Compound  Symmetry  System  Theory  Remark  Result
amorphous SiO<sub>2</sub>/HfO<sub>2</sub> interface modified by an oxide layer of 75 at.% Gd and 25 at.% Ce on a cation basis  -  -  ML-r²SCAN  a learned potential made the glass; this method failed a lab check; the HfO2 is largely crystalline  threshold shift -0.48 V
K1 O6 Sb2 Ta1  Pmm2, #25  -  ML-r²SCAN  -  bulk modulus 56 GPa
lithium thallium oxide LiTl<sub>3</sub>O<sub>2</sub>  Imma, #74  (101) slab, from the bulk band edges  ML-HSE  -  ionization potential 4.5 eV
Pd-In compound Pd<sub>4</sub>In  C2/m, #12  (20-1) slab  ML-RPBE  -  adsorption energy of OH by RPBE 0.7 eV
P63/mmc AuSn(10-11) on Pnna GeAsSe(001)  -  -  ML-r2SCAN+rVV10  this method failed a lab check  work of separation 0.5 J/m²
manganese magnesium gallium sulfide MnMg<sub>2</sub>GaS<sub>4</sub>  I-42m, #121  substitutional cobalt impurity at the magnesium site  ML-r2SCAN with HSE06 band edges  further charges may be stable  transition level above valence band (0/-1) 2.4 eV
gadolinium niobium bismuth oxide GdNb<sub>3</sub>Bi<sub>2</sub>O<sub>12</sub>  Pnc2, #30  -  ML-r²SCAN  -  electronic permittivity 5.6
a-Ba–Ge–Te–Se (16 at.% Ba, 57 at.% Ge, 17 at.% Te and 10 at.% Se)  -  -  ML-r2SCAN+rVV10  a learned potential made the glass  density 5.2 g/cm³